- HfTi5Zn6 (space group Immm), (110) surface: ML-r²SCAN meta-GGA (r2SCAN) adsorption energy for *N -2.9 eV
- non-crystalline Hf-Al-Ti-O (cation ratio Hf:Al:Ti = 67:17:16): ML-r²SCAN (remark: a learned potential made the glass) static dielectric constant ε0 19
- non-crystalline Se-As-Ag (19 at.% As and 11 at.% Ag, balance Se): ML-r2SCAN+rVV10 (remark: a learned potential made the glass) energy of formation ΔEf 0.0 eV per atom
- fcc Ni, dilute solid solution of hafnium: ML-r²SCAN solution enthalpy referenced to the pure solute element -1.0 eV
- Ca2SiO4 (space group I4/mmm, no. 139), point defect As_i: an ML model of the study of a defect (r2SCAN, against HSE06's band edges) (remark: further charges may be stable) E_f(defect) at EF = (EV + EC)/2 for the most favorable chemical potentials 7.9 eV
- C8H24Br2N4 (space group P1, no. 1): ML-HSE estimated bandgap 6.1 eV
- NiGe(210) covered by Rh(111): ML-r2SCAN+rVV10 (remark: this method failed a lab check) interfacial work of separation 3.4 J/m2
- cubic ScPt(110) on a cubic C(110) substrate: ML-r2SCAN+rVV10 (remark: this method failed a lab check) interfacial work of separation 3.8 J/m2